Approximate values: calculated results with some random noise added.

We report the approximate HSE binding energy (positive if they attract) (between neutral defects) for Be on Al's site next to Be on Al's site in wurtzite AlN (P63mc) as 0.3 eV.
We report the approximate HSE binding energy (positive if they attract) (between neutral defects) for F on O's site next to a vacancy of Sn in alpha-SnO (P4/nmm) as 1.4 eV.
Note on a vacant As site next to Cu replacing Ga (Va_{As}–Cu_{Ga}) in gallium arsenide GaAs (remark: v_As can rearrange into a lower defect): binding energy (positive if they attract) (between neutral defects) with approximate HSE is 2.10 eV.
We consider La on Zr's site next to interstitial H in ZrSiO4 (I41/amd), for which the approximate HSE binding energy (positive if they attract) (between neutral defects) is 6.4 eV.
Note on Pt on Si's site next to interstitial Li in diamond cubic Si (Fd-3m): binding energy (positive if they attract) (between neutral defects) with approximate HSE is about 0.94 eV.
Modelling Zn on Si's site next to interstitial Cu in diamond cubic Si (Fd-3m) with approximate HSE, one finds that the binding energy (positive if they attract) (between neutral defects) is about 2.07 eV.
For reference, the approximate HSE binding energy (positive if they attract) (between neutral defects) for an As substitutional next to an Al substitutional (As_{Si}–Al_{Si}) in Si is 2.47 eV.
According to approximate HSE, the binding energy (positive if they attract) (between neutral defects) for F on S's site next to F on S's site in 2H-MoS2 (P63/mmc) equals about 0.1 eV.
